Learned estimates of DFT results for known or invented materials (not calculations).

1. AgGe3Te4 (space group Pm): ML-r²SCAN compression modulus 40.2 GPa
2. a-La2O3-HfO2-SrO (molar ratio 33.3:41.3:25.3): ML-r2SCAN+rVV10 (remark: a learned potential made the glass) ΔE_form -3.64 eV atom⁻¹